K₃Ga₃Te₂O₁₂ (P2) / ML-r2SCAN meta-GGA / predicted electronic band gap 2.92 eV
BaGd₂Zn₂O₇ (I4/mmm), interchange of one Ba atom and one Gd atom, charge: 0 / ML-r2SCAN+U / E_f (close antisite pair) 1.70 eV
Be2RhSe6 (C2/m) / ML-r2SCAN+rVV10 / plasma frequency 2.52 eV
cubic MgPd(110) deposited on rhombohedral Sb₂Te₂Se(0001) / ML-r2SCAN+rVV10 with HSE06 band edges (remark: this method failed a lab check) / electron injection barrier -0.30 eV
YSc3Hf2N6 (Amm2) / ML-r2SCAN meta-GGA / modulus of elasticity in shear 169 GPa
monolayer PbI₂ supported on Mo(110) / ML-r2SCAN+rVV10 with HSE06 band edges (remark: this method failed a lab check) / electron injection barrier 1.05 eV
4H-SiC with a Sn₀.₈Dy₀.₂O₁.₉ overlayer / ML-r2SCAN with hybrid band edges (remark: a learned potential made the glass; this method failed a lab check; 4f levels left out) / electron barrier height -1.70 eV
Zn₂HfO₄ (C2/m) / ML-HSE06 hybrid DFT (remark: without LO-TO splitting) / ω_max(Γ) 721 cm^-1
RbNaPtP₂ (Cmcm) / ML-r2SCAN meta-GGA / static ε_r 14.1
SrMg(CO3)2 (R-3), (02-21) surface, from the bulk band edges / ML-HSE06 hybrid DFT / E_vac − E_VBM 7.71 eV
Sc2Pd3Zn2 (C2/m) / ML-r2SCAN meta-GGA / plasma frequency 4.21 eV
BiScO3/Sr0.5Ca0.5HfO3 on NdScO3(001) / an ML model of a dielectric-dependent hybrid with spin–orbit coupling (remark: this method failed a lab check) / conduction band offset of Sr₀.₅Ca₀.₅HfO₃ with respect to BiScO₃ 1.70 eV